ML estimates for materials that may not exist

Compound	Space group	System	Functional	Remark	Result
monoclinic intermetallic In3Ir8Hg	Cm	-	ML-r2SCAN	-	E_f -0.05 eV atom⁻¹
hexagonal hafnium titanium germanide HfTiGe	P-62m	-	ML-revTPSS	-	estimated band gap 0.00 eV
monoclinic CaZrCN2O2	C2/c	at 300 K	ML-r2SCAN	-	κ_lat without phonon-isotope scattering 4.0 W/(m K)
hexagonal intermetallic CuAg2Zn3	P-62m	-	ML-r2SCAN	-	bulk modulus K 112 GPa
tetragonal intermetallic Sr2Ag5Ga3	P-4m2	-	ML-r2SCAN	-	bulk modulus K 61 GPa
Re(0001) on SrO-ended SrTiO3(001) (cubic perovskite structure)	-	-	ML-r2SCAN+rVV10 with HSE06 band edges	-	Schottky barrier height for electrons 0.64 eV
In0.6875Al0.3125As0.9375Sb0.0625/In0.8125Ga0.1875P0.5Sb0.5 on GaSb(001)	-	-	ML-HSE06+SOC	this method failed a lab check	barrier height for electrons going from the first layer to the second layer 0.16 eV
amorphous 65.8Al2O3·24.6SiO2·9.6La2O3	-	-	ML-r2SCAN	a learned potential made the glass	static relative permittivity 9.7